Output of a DFT surrogate for possibly hypothetical materials (not calculations).

| Crystal | Symmetry | Functional | Remark | Maximum zone-center phonon frequency (no LO-TO splitting) [cm-1] |
|---|---|---|---|---|
| Ba2Ag2TeSF2 | P4mm | ML-r2SCAN | without LO-TO splitting | 267 |